Surrogate-model predictions

estimated HSE06 gives the Mnᵢ-Ge_Si associate in diamond cubic elemental silicon (remark: shallow levels aren't counted) a transition level above valence band (+1/0) of 1 eV.